Surrogate-model predictions

We ran surrogate HSE06 on the Cu_Zr-La_Hf associate in monoclinic ordered Hf0.5Zr0.5O2 [Pc, monoclinic] (compositionally ordered alloy) (remark: shallow levels aren't counted) and found that its (0/-) level's depth below the conduction band minimum is 4.54 eV.